Neural-network predictions for real and hypothetical materials (not first-principles results).

Within ML-DFT (r2SCAN), Sr4CoIrRh2N4 (P3m1) is found to have a minimum plasma frequency of 0.23 eV.
Within ML-DFT (r2SCAN), YAl₂Si (P4/mmm) is found to have a minimum plasma frequency of 6.72 eV.
Sr15Mg4Cd2Bi3 (Pm) was studied in ML-DFT (r2SCAN), where its minimum plasma frequency equals 0.83 eV.
Pu₃F₈ (I4̄) was studied in ML-r2SCAN+U+rVV10, where its minimum plasma frequency equals 0.09 eV.
Within ML-DFT (r2SCAN), Mg₈PtSn₂ (Immm) is found to have a minimum plasma frequency of 3.74 eV.
La₂₈Y₂MgTl (Amm2) was studied in ML-DFT (r2SCAN), where its minimum plasma frequency equals 1.56 eV.
Within ML-DFT (r2SCAN), MnAgAuGa (P-4m2) is found to have a minimum plasma frequency of 5.59 eV.
BaTl (P63/mmc) was studied in ML-DFT (r2SCAN), where its minimum plasma frequency equals 1.02 eV.